crystal & symmetry & case & theory & remark & result \\
\hline
V3SiC & Cmcm, No. 63 & - & ML-r²SCAN & - & predicted electronic band gap 0.00 eV \\
KGdFeO3 & Cmcm, No. 63 & (100) surface & ML-r²SCAN+U+rVV10 & - & IP 2.90 eV \\
S in Cu at 550 K & - & - & ML-r²SCAN & - & grain boundary segregation free energy -0.99 eV \\
a-(La0.64B0.36)2O3 & - & - & ML-r²SCAN & a learned potential made the glass & static k value 18.8 \\
single-layer TiS3 contacted by AuIn2 (111) & - & - & ML-r²SCAN+rVV10 & - & rigid work of separation 0.55 J/m2 \\
Au2Pb on BeTe(001) & - & - & ML-r²SCAN with HSE06 band edges & this method failed a lab check & Schottky barrier height for electrons 1.91 eV \\
Ba3Sr2Be3O4F8 & P-1, No. 2 & - & ML-r²SCAN & - & electron band mass 0.59 m₀ \\
W2MoCoB3 & Cmcm, No. 63 & - & ML-r²SCAN & - & modulus of rigidity 222 GPa \\
Ti12Pt13W39 & Pmma, No. 51 & - & ML-r²SCAN & - & formation energy -0.33 eV atom⁻¹ \\
Ba2Pd4Sr3As & Immm & - & ML-r²SCAN+rVV10 & - & formation energy -0.68 eV atom⁻¹ \\
BaSiO3 & P21/c, No. 14 & O-site vacancy (V_O), in the growth regime where the defect forms most readily & ML-r²SCAN with HSE06 band edges & further charges may be stable & formation energy with the Fermi level at midgap 0.78 eV \\
Mo4Os & I4/m, No. 87 & (310) surface & ML-r²SCAN & - & workfunction 4.54 eV \\
Nb3Ir/AlGaN2 (0001) contact & - & - & ML-r²SCAN with HSE06 band edges & this method failed a lab check & Schottky barrier height for electrons 1.17 eV \\
AgCuMnSiTe4 & Pc, No. 7 & - & ML-HSE06+D3 & - & predicted electronic band gap 1.67 eV \\
CsSc5Ga2Hf2N10 & P-3m1, No. 164 & - & ML-HSE06 & - & predicted electronic band gap 1.40 eV \\
MgSi4AgPd10 & Immm, No. 71 & - & ML-r²SCAN & - & plasma frequency ωp 3.96 eV \\
Ga0.1875In0.8125As–Al0.5Ga0.5As0.25Sb0.75 heterointerface on In0.625Ga0.375P(001) & - & - & ML-HSE06 + SOC & this method failed a lab check & Ec(Al0.5Ga0.5As0.25Sb0.75) - Ec(In0.8125Ga0.1875As) 0.84 eV \\
MgCO3 & R-3c & Sc on Mg's site & ML-DD-RSH-CAM & further charges may be stable & (0/-1) acceptor level above the valence band 8.03 eV \\
BeAlTeS & P2, No. 3 & - & ML-r²SCAN & - & static dielectric constant κ 8.6 \\
LiTbSe2 & R-3m, No. 166 & - & ML-r²SCAN & - & electron band mass 0.45 m₀ \\
Ti4RuO10 & P42/mnm, No. 136 & - & ML-r²SCAN & - & bulk modulus B0 242 GPa \\
In4Sb2S9 & P21/m & Sb migration by the vacancy mechanism, charge: 2, path: the easiest & ML-HSE06 on a learned potential's paths & - & Em 1.33 eV \\
Pd7Zn & Fm-3m, No. 225 & - & ML-r²SCAN & - & modulus of rigidity 50 GPa \\
Ta2Se2Te & P21/m, No. 11 & - & ML-r²SCAN & - & modulus of rigidity 42.1 GPa \\